| Crystal | Space group | Theory | Remark | Estimated onset energy in excess of the band gap Eg [eV] |
|---|---|---|---|---|
| SrMgIn2O5 | Pnnm | ML-r2SCAN shifted to the HSE06 gap | - | 0.381 |
| TlPb2Ta3O10 (thallium lead tantalum oxide) | P-3m1 | ML-r2SCAN shifted to the HSE06 gap | - | 0.804 |
| Co2V3Mo(PO4)6 | P1 | ML-r2SCAN+U shifted to the HSE06 gap | - | 0.047 |
| Li3ScTi2S6 (lithium scandium titanium sulfide) | P-1 | ML-r2SCAN shifted to the HSE06 gap | - | 0.113 |
| TlIn2TaO6 (thallium indium tantalum oxide) | I4/m | ML-r2SCAN shifted to the HSE06 gap | - | 0.607 |
| MoO(P2O7) | Pnma | ML-r2SCAN shifted to the HSE06 gap | - | 0.150 |
| ThIrS4 | Cccm | ML-r2SCAN shifted to the HSE06 gap | - | 0.330 |
| CaCdTi2O6 (calcium cadmium titanium oxide) | Pc | ML-r2SCAN shifted to the HSE06 gap | - | 0.187 |
| ordered Sn0.5Ge0.5Br2 | C2/m | ML-r2SCAN+rVV10 shifted to the HSE06 gap | - | 0.376 |
| Nb2AlSnF8 | P-1 | ML-r2SCAN shifted to the HSE06 gap | - | 0.125 |
| NaSn3SbTe5 | R3m | ML-r2SCAN+rVV10 shifted to the HSE06 gap | - | 0.190 |
| Cd4MnTe5 (cadmium manganese telluride) | I-4 | ML-r2SCAN+rVV10 shifted to the HSE06 gap | - | 0.031 |
| BaRuWO6 (barium ruthenium tungsten oxide) | P312 | ML-r2SCAN shifted to the HSE06 gap | - | 0.083 |
| PtSi2O6 | P-31m | ML-r2SCAN+U shifted to the HSE06 gap | - | 0.140 |
| NiMnGa2O6 (nickel manganese gallium oxide) | P21/c | ML-r2SCAN+U shifted to the HSE06 gap | - | 0.187 |
| ThSnSe3 (thorium tin selenide) | Pnma | ML-r2SCAN+rVV10 shifted to the HSE06 gap | - | 0.331 |
| BaCaGeSe4 | P21/m | ML-r2SCAN+rVV10 shifted to the HSE06 gap | - | 0.307 |
| Sr2CdNiF8 (strontium cadmium nickel fluoride) | P1 | ML-r2SCAN shifted to the HSE06 gap | - | 0.631 |
| W2CCl8 | P-1 | ML-r2SCAN+U+rVV10 shifted to the HSE06 gap | - | 0.108 |
| Ba2BiAl3O8 | P4/mmm | ML-r2SCAN+U shifted to the HSE06 gap | - | 0.353 |
| C12H9ClN2O4 | P-1 | ML-r2SCAN+rVV10 shifted to the HSE06 gap | - | 0.064 |
| Lu3Y5O12 (lutetium yttrium oxide) | P1 | ML-r2SCAN shifted to the HSE06 gap | - | 0.093 |
| RuSiO6 | Cm | ML-r2SCAN+rVV10 shifted to the HSE06 gap | - | 0.047 |
| LiCoP2O7 | P21 | ML-r2SCAN shifted to the HSE06 gap | - | 0.039 |
| TiSb2O7 | P21/c | ML-r2SCAN shifted to the HSE06 gap | - | 0.488 |
| La2PuAl4Te5S6 | P-1 | ML-r2SCAN shifted to the HSE06 gap | - | 0.120 |
| Ag2PtBr6 (silver platinum bromide) | R-3 | ML-r2SCAN+rVV10 shifted to the HSE06 gap | - | 0.148 |
| Cs3SmSb2 (cesium samarium antimonide) | P-43m | ML-r2SCAN+rVV10 shifted to the HSE06 gap | 4f levels left out | 0.246 |
| ordered Cr4Cd0.5Hg0.5FeO8 | C2 | ML-r2SCAN+U shifted to the HSE06 gap | - | 0.213 |
| SrLi8CaSb4 | R-3m | ML-r2SCAN shifted to the HSE06 gap+SOC | - | 1.111 |
| C9H6F3NOSe | P21 | ML-r2SCAN+rVV10 shifted to the HSE06 gap | - | 0.050 |
| La3ScS6 (lanthanum scandium sulfide) | R-3 | ML-r2SCAN+rVV10 shifted to the HSE06 gap | - | 0.083 |